Fe2K6O5 (space group #164) was studied in ML-r2SCAN+U+rVV10, where its mean sound speed equals 2.6 km/s.
Within ML-r2SCAN, La3Mg3Ga2Ir4 (space group P-42m) is found to have a mean sound speed of 2.0 km/s.